Surrogate-model predictions

surrogate HSE06 predicts that As on O's site next to Ta on Y's site in cubic Y2O3 in Ia-3 (remark: shallow levels aren't counted) has an ε(2+/+) − E_v of 2.04 eV. ML-estimated HSE06 predicts that a C–As defect pair (C_{i}–As_{Ga}) in wurtzite gallium nitride (remark: shallow levels aren't counted) has an ε(2+/+) − E_v of 1.55 eV. estimated HSE06 gives Sn on Si's site next to interstitial Mn in diamond cubic Si in Fd-3m (remark: shallow levels aren't counted) an ε(2+/+) − E_v of 0.34 eV. estimated HSE06 predicts that a Ni–N defect pair (Ni_{i}–N_{i}) in wurtzite aluminum nitride in P6_3mc (remark: shallow levels aren't counted) has an ε(2+/+) − E_v of 1.01 eV. ML-estimated HSE06 gives a Si–Ga defect pair (Si_{Ti}–Ga_{Ti}) in anatase titanium dioxide in I4_1/amd (remark: shallow levels aren't counted) an ε(+/0) − E_v of 0.8 eV. ML-HSE06 predicts that Mo on Ga's site next to Na on Ga's site in β-Ga2O3 in C2/m (remark: shallow levels aren't counted) has an ε(+/0) − E_v of 1.85 eV. estimated HSE06 gives a Co–Ti defect pair (Co_{i}–Ti_{Hf}) in monoclinic HZO (HfZrO4) in Pc (ordered alloy phase) (remark: shallow levels aren't counted) an ε(-/2-) − E_v of 4.97 eV. estimated HSE06 gives a Ga–Ga defect pair (Ga_{Si}–Ga_{C}) in 4H-silicon carbide (remark: shallow levels aren't counted) an ε(0/-) − E_v of 1.4 eV. ML-HSE06 gives a Cr–vacancy defect pair (Cr_{i}–V_{O}) in bixbyite indium oxide in Ia-3 (remark: shallow levels aren't counted) an ε(5+/4+) − E_v of 0.82 eV. ML-HSE06 predicts that Ba on Hf's site next to interstitial vanadium (V, which isn't a vacancy) in monoclinic HfO2 in P21/c (remark: shallow levels aren't counted) has an ε(+/0) − E_v of 3.05 eV. surrogate HSE06 gives a Mn–Ga defect pair (Mn_{i}–Ga_{Al}) in zincblende aluminum arsenide in F-43m (remark: shallow levels aren't counted) an ε(2+/+) − E_v of 0.48 eV. ML-predicted HSE06 gives a Ga–C defect pair (Ga_{Si}–C_{N}) in beta-silicon nitride in P6_3/m (remark: shallow levels aren't counted) an ε(-/2-) − E_v of 3.06 eV.